Estimated by a model fitted to DFT

We ran surrogate DFT-HSE06 on the silicon-manganese pair (Siᵢ–Mn_Si) in diamond cubic Si and found that its binding energy (positive if they attract) (Fermi level at mid-gap) is 2.15 eV.
We ran ML-DFT-HSE06 on a substitutional vanadium impurity at the silicon site complexed with a substitutional selenium impurity at the silicon site in 4H-SiC [P6₃mc, no. 186] and found that its binding energy (positive if they attract) (Fermi level at the valence band's top) is -0.76 eV.